ML estimates for real and hypothetical materials (not first-principles results).

Task: estimate the ML-r2SCAN with HSE06 band edges result for α-Ga2O3 (0001) with a MoIr3 overlayer (remark: this method failed a lab check).
Answer: Schottky barrier Φ_n 1.20 eV

Q: What does ML-DFT (r2SCAN) give for Cs8Fe8O15(O2) (P1)?
A: The shear modulus is 17.0 GPa.

Task: estimate the ML-r2SCAN+rVV10 result for ordered Cd0.75Zn0.25Te (P-43m, cubic).
Answer: estimated electronic band gap 1.26 eV

Task: estimate the ML-DFT (r2SCAN) result for Mg6Mn4Zn3Cu9Hg2Te12 (Imm2, orthorhombic).
Answer: bulk elastic modulus 59 GPa

Task: estimate the ML-r2SCAN+rVV10 with HSE06 band edges result for Ag (111) in contact with ScPO4 (100).
Answer: Schottky barrier Φ_n 1.95 eV

Q: What does ML-DFT (r2SCAN) give for SrScSnSi2 (I4mm)?
A: The plasma energy is 3.96 eV.

Q: What does an ML model of the study of adsorption in HSE06+D4 (starting from r2SCAN's structures) give for the (110) surface of Mo3Zn3N (Fd-3m, cubic)?
A: The adsorption energy E_ads of CO calculated using HSE06 with the D4 dispersion correction is -2.56 eV.

Task: estimate the ML-DFT (r2SCAN) result for ZnS (001) with a Nb3Ga overlayer.
Answer: specific interfacial energy 0.32 J/m2

Q: What does ML-HSE06+SOC give for the Al0.875Ga0.125As0.625Sb0.375/Ga0.4375In0.5625As heterojunction, strained to GaSb (110) (remark: this method failed a lab check)?
A: The conduction band offset of In0.5625Ga0.4375As with respect to Al0.875Ga0.125As0.625Sb0.375 is -1.09 eV.

Q: What does ML-DFT (PBEsol) give for the (001) surface of Er3Ta6Be6W11 (P2/m, monoclinic)?
A: The surface energy σ is 1.50 J/m2.

Task: estimate the ML-DFT (LDA) result for Nb2S (Pbcm, orthorhombic).
Answer: shear modulus 87 GPa

Q: What does ML-HSE06, on the structure from r2SCAN+rVV10 give for Be6Sb2S9 (P6_1, hexagonal)?
A: The high-frequency relative permittivity is 6.18.